According to ML-DFT (r2SCAN), Al in dilute solid solution in cubic Ni (Im-3m) has an enthalpy of dissolution of the solute from its elemental form of -1.6 eV.

According to ML-DFT (r2SCAN), orthorhombic Au2Zn4ScMg (Pnma) has a bulk modulus B of 96 GPa.